Calculated results with some random noise added

| Crystal | Space group | System | Theory | Remark | Result |
|---|---|---|---|---|---|
| HfZrO$_4$ | Pc | N–vacancy defect pair (N$_{O}$–Vac$_{O}$), ordered alloy structure | approximate HSE | a level of N_O–v_O may be missing | binding energy E$_b$ for N$_{O}$ (q = -1) + Vac$_{O}$ (q = -1) ⇌ (N$_{O}$-Vac$_{O}$) (q = -2) (positive = bound) -0.63 eV |
| m-HfO$_2$ | - | Al–Cu defect pair (Al$_{Hf}$–Cu$_{i}$) | approximate HSE | - | binding energy E$_b$ for E$_F$ at the CBM (positive = bound) 0.4 eV |